1. GeSe (space group C2/m): ML-r²SCAN+rVV10 and r²SCAN hole Frohlich coupling 0.274
2. BaCa8Bi6 (space group P63/mmc): ML-r²SCAN+rVV10 and r²SCAN hole Frohlich coupling 0.76
3. SrAgScSe3 (space group P21/m): ML-r²SCAN hole Frohlich coupling 1.60
4. BBr2Ca2O3Rb (space group No. 155): ML-r²SCAN hole Frohlich coupling 9.7
5. ordered Cd0.75Hg0.25S (space group No. 31): ML-r²SCAN hole Frohlich coupling 1.43
6. Be2MgS3 (space group No. 43): ML-r²SCAN hole Frohlich coupling 1.28
7. Ca4HfO6 (space group No. 148): ML-r²SCAN hole Frohlich coupling 5.8
8. Cs2F6Ge (space group No. 225): ML-r²SCAN+rVV10 and r²SCAN hole Frohlich coupling 26.2